Compound	Space group	Theory	ε_inf
Al2Ga2SiC4	Pbca	ML-r2SCAN	7.74